Approximate values from a learned model for possibly hypothetical materials (not first-principles results):

amorphous Ba<sub>51</sub>Ge<sub>17</sub>Se<sub>32</sub> was studied in ML-r2SCAN+rVV10 (remark: a learned potential made the glass), where its formation energy equals -1.4 eV/atom.
Within ML-r2SCAN+rVV10, amorphous Si69Li31 oxide (remark: a learned potential made the glass) is found to have a formation energy of -2.9 eV/atom.
amorphous Li<sub>6</sub>Sn<sub>15</sub>Te<sub>79</sub> was studied in ML-r2SCAN+rVV10 (remark: a learned potential made the glass), where its formation energy equals 0.0 eV/atom.
Within ML-r2SCAN+rVV10, amorphous Ge<sub>17</sub>S<sub>21</sub>Te<sub>62</sub> (remark: a learned potential made the glass) is found to have a formation energy of 0.0 eV/atom.
Within ML-r2SCAN+rVV10, amorphous La<sub>0.86</sub>Zr<sub>0.14</sub>O<sub>x</sub>N<sub>y</sub> (N/(N+O) = 0.18) (remark: a learned potential made the glass) is found to have a formation energy of -3.2 eV/atom.
Within ML-r2SCAN+rVV10, amorphous Si<sub>0.73</sub>N<sub>0.27</sub> (ρ = 2.463 g/cm³) (remark: a learned potential made the glass) is found to have a formation energy of -0.3 eV/atom.
amorphous Si52Co38Sr10 oxide was studied in ML-r2SCAN+rVV10 (remark: a learned potential made the glass), where its formation energy equals -2.6 eV/atom.
amorphous Zn44Ag29Sn27 oxide was studied in ML-r2SCAN+rVV10 (remark: a learned potential made the glass), where its formation energy equals -1.4 eV/atom.